According to ML-r2SCAN, the neutral point defect Vac_O in RbCrW2O8 (P-3m1) (under oxygen-rich conditions) has a ΔEf of 5.2 eV.

According to ML-r2SCAN, the neutral point defect Vac_N in NaZr2N3 (P-3m1) (under nitrogen-rich conditions) has a ΔEf of 3.8 eV.